Estimates, from a fitted model

Columns: ML-estimated room-temperature resistivity [μΩ·cm]; ML-estimated Debye temperature θ_D [kelvins]; ML-estimated formation enthalpy per atom [eV/at.]; ML-estimated thermal conductivity [W/(cm K)]
Nb₁₀Au₆C 78 265 -0.22 0.112
Y2P 93 346 -1.3 0.107
CeAl₀.₈₄Si₁.₁₆ 80 365 -0.70 0.0308
P63/mmc ZnCrP 170 380 -0.39 0.051
DyNi₂B₂O 46.1 466 -1.2 0.203
P2₁3 Rh₁.₀₈Ge₀.₃Si₀.₇ 98 421 -0.70 0.0420
P4₂/mnm La₈B₂Se 132 190 -0.50 0.0488
HfAsSe 240 311 -1.2 0.0263
SrRhPb 56 182 -0.47 0.143
CsSc₂Se₂ 156 233 -1.6 0.0258
PrY₂Rh₂Ga 89 209 -0.76 0.090
Mn₂GaB₂ 451 564 -0.35 0.116
Fe₂GaB₂ 125 595 -0.28 0.163
NbP₂ 66 601 -0.77 0.170
I4/mcm Os₂O 42.3 313 -0.17 0.289
Sn₀.₈₄Hg₀.₁₆ 31.2 147 -0.02 0.246
P6₃/mmc BaRuSe₃ 560 198 -1.1 0.0092
I4/mmm SmNi₂B₂C 39.9 465 -0.49 0.252
CaB₂Pd₂ 34.8 322 -0.48 0.266
NdFe4Al8 75 500 -0.38 0.137
Eu₂Ga₃Ni 95 226 -0.59 0.095
CrErC₂ 123 524 -0.45 0.115
Ta₂Te₂P 169 189 -0.65 0.065
Nb₇Mn₃Pt₈ 81 326 -0.57 0.093
BaFeCoAs₂ 123 294 -0.65 0.0247
YbCu2Sb2 52 221 -0.49 0.158
Ga₂Ho₃S₂ 64 306 -1.6 0.134
NdAl₄Sb₂Au 64 268 -0.51 0.138
Ca3In13Au4 27.6 187 -0.42 0.278
YbNi₄P₁.₈Sb₀.₂ 76 372 -0.8 0.104
Co3F 37.0 403 -0.69 0.237
LiCuInAg 6.6 238 -0.16 1.14